A fitted model's guesses (not calculations):

formula	space group	method	result
Sc4BeH2O8	P212121	ML-DFT (r2SCAN)	ion-clamped dielectric constant 3.84
GeOS	P21/c, monoclinic	ML-r2SCAN and r2SCAN+rVV10	ion-clamped dielectric constant 3.90
Ag2LiS4V	Pmn21, orthorhombic	ML-DFT (r2SCAN)	r2SCAN-calculated ε_inf 7.69
Ni4MoWO10	P-1	ML-DFT (r2SCAN)	r2SCAN-calculated ε_inf 5.60
Ac2H2S3SeTe	P21/c, monoclinic	ML-hybrid DFT (HSE06)	ion-clamped dielectric constant 6.17
RaCa2Mg2Sb2O10	Ima2	ML-DFT (r2SCAN)	r2SCAN-calculated ε_inf 3.55
Al3MgN5Sn	P21, monoclinic	ML-DFT (r2SCAN)	r2SCAN-calculated ε_inf 4.68
ordered Mg0.5Hg0.5Te	R3m, rhombohedral	ML-r2SCAN and r2SCAN+rVV10	ion-clamped dielectric constant 8.5
HgS	P21/m, monoclinic	ML-r2SCAN and r2SCAN+rVV10	ion-clamped dielectric constant 7.63
AlFe2Nb	Fm-3m, cubic	ML-DFT (r2SCAN)	ion-clamped dielectric constant 30.9
B11CaFO20Sr3	Cmc21, orthorhombic	ML-DFT (r2SCAN)	r2SCAN-calculated ε_inf 2.63
CaO3Ti	R-3, rhombohedral	ML-HSE06, on the structure from r2SCANh	electronic contribution to the relative permittivity at the HSE06 level 4.03
As3Ba5F	I4/mcm, tetragonal	ML-DFT (r2SCAN)	ion-clamped dielectric constant 7.96
K3La2NNa3O15Ta3	Cc, monoclinic	ML-hybrid DFT (HSE06)	ion-clamped dielectric constant 3.18
O4STe	C2, monoclinic	ML-hybrid DFT (HSE06)	ion-clamped dielectric constant 3.80
Cd2O4Zr	C2/m, monoclinic	ML-DFT (r2SCAN)	ion-clamped dielectric constant 4.34